Approximate values: calculated results with some random noise added.

The approximate r²SCAN functional places the acceptor ionization energy (0/1−) for Be on Ga's site next to Fe on Ga's site in beta-Ga2O3 (C2/m) at 1.1 eV.
System: a La–N defect pair (La(Zr)–N(O)) in HfZrO4 (Pc, an ordered alloy) (remark: the host may rearrange around La_Zr–N_O(+6); La_Zr–N_O(+6) may not be converged; La_Zr–N_O(+4) has rearranged away from the named sites; La_Zr–N_O(+4) may not be converged); functional: approximate r²SCAN; transition level ε(6+/4+) measured from the VBM: about -0.1 eV.
If approximate HSE06 is used for a Na–O defect pair (Na(Ca)–O(F)) in fluorite CaF2 (remark: the host may rearrange around Na_Ca–O_F(0)), the resulting acceptor ionization energy (0/1−) is about 2.8 eV.
Within approximate r²SCAN, the transition level ε(1+/0) measured from the VBM for H at an interstitial site (H(i)) in 2H-WS2 comes to 0.00 eV.
The entry for Al on Ge's site next to Hf on Ge's site in alpha-quartz GeO2 (P3121) (remark: the host may rearrange around Al_Ge–Hf_Ge(+1)) records the approximate HSE06 transition level ε(1+/0) measured from the VBM as 0.21 eV.
If approximate r²SCAN is used for a C–vacancy defect pair (C(Si)–V(Si)) in 4H-SiC (remark: C_Si–v_Si can rearrange into a lower defect), the resulting acceptor ionization energy (0/1−) is about 1.55 eV.
[approximate r²SCAN] The transition level ε(5+/3+) measured from the VBM for a N–Ta defect pair (N(O)–Ta(Hf)) in monoclinic HfO2 (P21/c) (remark: the host may rearrange around N_O–Ta_Hf(+5)) is 0.28 eV.
At the approximate r²SCAN level, the transition level ε(2+/1+) measured from the VBM for a vacancy of Sc next to interstitial H in cubic Sc2O3 (Ia-3) (remark: the host may rearrange around v_Sc–H_i(+2); the host may rearrange around v_Sc–H_i(+1)) is about -0.2 eV.
With approximate PBE0, the transition level ε(2+/0) measured from the VBM for a Si–Zr defect pair (Si(Y)–Zr(Y)) in cubic Y2O3 is 4.80 eV.
Approximate HSE06 | an Al–C defect pair (Al(Ga)–C(Ga)) in hexagonal GaN (remark: at or just beyond a band edge in HSE06) | transition level ε(1+/0) measured from the VBM | about 3.48 eV
In the case of an Al–Al defect pair (Al(Si)–Al(Si)) in ZrSiO4 (I41/amd), the transition level ε(0/2−) measured from the VBM from approximate PBE0 is about 1.2 eV.
The table lists the approximate r²SCAN acceptor ionization energy (0/1−) for a B–Si defect pair (B(C)–Si(C)) in cubic diamond (C) as about 1.08 eV.
Property: acceptor ionization energy (0/1−); system: a P–S defect pair (P(C)–S(C)) in 4H-SiC (remark: at or just beyond a band edge in HSE06); approximate HSE06 value: 2.9 eV.
